Surrogate-model predictions

Formula	Space group	System	Theory	Result
bixbyite In2O3	Ia-3	nearest-neighbor pair of Se in place of one O atom and Ga substituting for In	estimated HSE06	binding energy of the pair in charge state 0 0.51 eV
anatase TiO2	-	substitutional Y on the Ti site paired with the Al-on-Ti substitution at nearest-neighbour distance	surrogate HSE06	binding energy, neutral complex from neutral partners 0.81 eV
zinc-blende GaAs	F-43m	Al on Ga's site next to interstitial Li	surrogate HSE06	binding energy (positive if they attract) (Fermi level at the valence band's top) -0.06 eV
monoclinic ZrO2	P21/c	I on O's site next to Ta on Zr's site	ML-HSE06	binding energy with pair and constituents neutral 0.65 eV